Machine-learning estimates, not calculations

formula, symmetry, system, theory, remark, result
rhombohedral LaAlO3, R-3c, Be on La's site next to W on Al's site, ML-predicted hybrid DFT (HSE06), shallow levels aren't counted, (4+/3+) transition level above the valence band 0.12 eV
bixbyite In2O3, Ia-3, Sb on In's site next to interstitial O, ML-hybrid DFT (HSE06), shallow levels aren't counted, (2+/0) transition level above the valence band 1.6 eV
β-Si3N4, -, complex of Zr at the Si position and Fe at the Si position, ML-hybrid DFT (HSE06), shallow levels aren't counted, (2-/3-) triple acceptor level above the valence band 5.45 eV
tetragonal rutile SnO2, -, complex of an interstitial Be atom and W at the Sn position, estimated hybrid DFT (HSE06), shallow levels aren't counted, (3+/2+) triple donor level above the valence band 1.76 eV
wurtzite GaN, P6_3mc, complex of an interstitial vanadium atom and an interstitial Cu atom, ML-estimated hybrid DFT (HSE06), shallow levels aren't counted, (2+/+) double donor level above the valence band 2.25 eV
zincblende Si0.5Ge0.5, -, "complex of an interstitial Cr atom and S at the Ge position, alloy with ordered site occupancy", estimated hybrid DFT (HSE06), shallow levels aren't counted, (2+/+) double donor level above the valence band 0.3 eV
monoclinic ZrO2, -, complex of In at the Zr position and Ge at the Zr position, estimated hybrid DFT (HSE06), shallow levels aren't counted, (-/3-) transition level above the valence band 3.89 eV
ferroelectric orthorhombic HfO2, -, complex of an interstitial Cu atom and Al at the Hf position, ML-hybrid DFT (HSE06), shallow levels aren't counted, (3+/2+) triple donor level above the valence band 0.43 eV
ordered Hf0.5Zr0.5O2, Pc, "complex of an interstitial Mn atom and C at the O position, alloy with ordered site occupancy", ML-hybrid DFT (HSE06), shallow levels aren't counted, (5+/3+) transition level above the valence band 2.4 eV
theta-Al2O3, -, complex of an interstitial Mn atom and Sn at the Al position, ML-hybrid DFT (HSE06), shallow levels aren't counted, (3+/2+) triple donor level above the valence band 2.06 eV
Ga1 In1 O4 Zn1, P2/m, "complex of P at the Ga position and Ba at the Ga position, alloy with ordered site occupancy", ML-hybrid DFT (HSE06), shallow levels aren't counted, (2+/+) double donor level above the valence band 0.62 eV
zinc-blende GaAs, F-43m, As on Ga's site next to interstitial Cl, estimated hybrid DFT (HSE06), shallow levels aren't counted, (+/0) donor level above the valence band 0.9 eV
4H-SiC, -, complex of an interstitial Cl atom and antisite Si on the C sublattice, ML-predicted hybrid DFT (HSE06), shallow levels aren't counted, (+/-) transition level above the valence band 2.6 eV
quartz (SiO2), P3_221, complex of an interstitial Na atom and antisite Si on the O sublattice, ML-predicted hybrid DFT (HSE06), shallow levels aren't counted, (3+/2+) triple donor level above the valence band 1.55 eV
zincblende ZnSe, F-43m, complex of Zr at the Zn position and Li at the Zn position, ML-estimated hybrid DFT (HSE06), shallow levels aren't counted, acceptor ionization energy (0/-) 2.28 eV
zinc-blende AlAs, F-43m, Mg on Al's site next to Na on Al's site, ML-predicted hybrid DFT (HSE06), shallow levels aren't counted, (2-/3-) triple acceptor level above the valence band 1.22 eV
hafnon (HfSiO4), -, complex of an interstitial Mn atom and an interstitial F atom, ML-predicted hybrid DFT (HSE06), shallow levels aren't counted, (-/2-) double acceptor level above the valence band 6.14 eV
cuprite (Cu2O), -, complex of Zn at the Cu position and Ga at the O position, ML-predicted hybrid DFT (HSE06), shallow levels aren't counted, (2+/0) transition level above the valence band 0.58 eV
cubic ZnTe, -, complex of an interstitial O atom and C at the Te position, surrogate hybrid DFT (HSE06), shallow levels aren't counted, (-/2-) double acceptor level above the valence band 0.88 eV
h-BN, P6_3/mmc, complex of an interstitial Na atom and K at the B position, surrogate hybrid DFT (HSE06), shallow levels aren't counted, acceptor ionization energy (0/-) 1.86 eV
beta-Ga2O3, -, complex of an O self-interstitial and Cu at the Ga position, ML-estimated hybrid DFT (HSE06), shallow levels aren't counted, (-/2-) double acceptor level above the valence band 2.94 eV
molybdenite (MoS2), P6_3/mmc, complex of an interstitial Cr atom and Y at the Mo position, ML-predicted hybrid DFT (HSE06), shallow levels aren't counted, acceptor ionization energy (0/-) 1.33 eV
wurtzite BeO, -, complex of Si at the Be position and Cd at the Be position, ML-estimated hybrid DFT (HSE06), shallow levels aren't counted, (2-/4-) transition level above the valence band 9.1 eV
wurtzite AlN, P63mc, O on N's site next to O on N's site, ML-predicted hybrid DFT (HSE06), shallow levels aren't counted, (2+/0) transition level above the valence band 4.26 eV